ML-r²SCAN on a learned potential's paths gives Co migration by the vacancy mechanism in Co5Cu2 [Ibam] (path: the easiest) a migration barrier of 0.9 eV.
ML-HSE06 on a learned potential's paths predicts that O migration by the vacancy mechanism in RhOCl [P63mc] (charge: -2, path: the easiest) has a migration barrier of 1.8 eV.
ML-r²SCAN on a learned potential's paths gives migration of the O vacancy in rhombohedral Ba4IrO6 [#167] (path: the easiest) a migration barrier of 1.3 eV.
ML-HSE06 on a learned potential's paths gives migration of the Se vacancy in monoclinic Hg4Ge2Sb4Se9S3 [#4] (ion charge: -2, path: the easiest) a migration barrier of 0.8 eV.